Machine-learning estimates, not calculations

With ML-predicted r2SCAN+rVV10, we obtain for P4/mmm TiAl(001) on P4/nmm BaHBr(001) (remark: this method failed a lab check: work of separation) a work of separation of 0.7 J/m².
Calculations on Bi₂O₂Se (103) covered by Pt₃Si (101̄) with ML-predicted r2SCAN+rVV10 (remark: this method failed a lab check: work of separation) yield a work of separation of 1.4 J/m².
With ML-predicted r2SCAN+rVV10, we obtain for Cmcm TiSi2(001) on I4/mmm Ba2PbO4(110) (remark: this method failed a lab check: work of separation) a work of separation of 2.3 J/m².
Calculations on Sn (100)/NiSi (011) (MnP structure) with ML-predicted r2SCAN+rVV10 (remark: this method has passed no lab check, and failed one on pairs that react) yield a work of separation of 1.8 J/m².
Calculations on P63/mcm Y5Si3(0001) on Pnma IrGe(101) with ML-predicted r2SCAN+rVV10 yield a work of separation of 3.5 J/m².
Calculations on I4/mcm Ta2Ni(211) on P63/mmc Ti2AlN(0001) with ML-predicted r2SCAN+rVV10 yield a work of separation of 5 J/m².
Calculations on BaSnF₆ (011̄2) covered by V₃Sn (100) with ML-predicted r2SCAN+rVV10 (remark: this method failed a lab check: work of separation) yield a work of separation of 1.9 J/m².
With ML-predicted r2SCAN+rVV10, we obtain for Be (0001)/Li₂O (111) (antifluorite structure) (remark: this method failed a lab check: a work of adhesion's change between two substrates) a work of separation of 0.6 J/m².
Calculations on Pm-3m ScAl3(111) on Fd-3m Si(111) with ML-predicted r2SCAN+rVV10 (remark: this method failed a lab check: work of separation) yield a work of separation of 2.4 J/m².
Calculations on K₂O (110) covered by Pt₂Si (112) with ML-predicted r2SCAN+rVV10 (remark: this method failed a lab check: work of separation) yield a work of separation of 1.5 J/m².
Calculations on Hf₃Si₂ (111) covered by ThN (100) with ML-predicted r2SCAN+rVV10 yield a work of separation of 2.2 J/m².
With ML-predicted r2SCAN+rVV10, we obtain for I4/mcm Ta5Ge3(101) on P63mc ZnO(11-20) (remark: this method failed a lab check: work of separation) a work of separation of 2.5 J/m².
Calculations on Ti₃O (101̄1) covered by WC (101̄1) with ML-predicted r2SCAN+rVV10 yield a work of separation of 4.7 J/m².
With ML-predicted r2SCAN+rVV10, we obtain for P6/mmm CoSn(20-21) on P21/c Pd7Se2(100) a work of separation of 2.7 J/m².
Calculations on Fm-3m MgS(100) on Fd-3m C(110) with ML-predicted r2SCAN+rVV10 yield a work of separation of 0.7 J/m².
With ML-predicted r2SCAN+rVV10, we obtain for P4/mmm FePt(100) on Pnma NaMgF3(001) (remark: this method failed a lab check: work of separation) a work of separation of 0.7 J/m².
With ML-predicted r2SCAN+rVV10, we obtain for MgGeP₂ (001) covered by VH₂ (110) (remark: this method failed a lab check: work of separation) a work of separation of 1.7 J/m².
Calculations on Fm-3m Cu(110) on Fm-3m K2SnCl6(110) with ML-predicted r2SCAN+rVV10 (remark: this method failed a lab check: work of separation) yield a work of separation of 1 J/m².
Calculations on ZnP₂ (001) covered by CuBS₂ (101) with ML-predicted r2SCAN+rVV10 yield a work of separation of 1.1 J/m².
Calculations on Im-3m V(110) on I41md NbP(101) with ML-predicted r2SCAN+rVV10 yield a work of separation of 5 J/m².
Calculations on Al (100) covered by Co₂MnGa (100) with ML-predicted r2SCAN+rVV10 yield a work of separation of 5 J/m².
Calculations on PbTi₃O₇ (001) covered by Sc₅Ge₃ (0001) with ML-predicted r2SCAN+rVV10 (remark: this method failed a lab check: work of separation) yield a work of separation of 2.6 J/m².
Calculations on Ba (110)/HfO₂ (101) (tetragonal zirconia structure) with ML-predicted r2SCAN+rVV10 (remark: this method failed a lab check: a work of adhesion's change between two substrates) yield a work of separation of 1 J/m².
With ML-predicted r2SCAN+rVV10, we obtain for Im-3m Fe(111) on Cmce Ga(001) a work of separation of 3.3 J/m².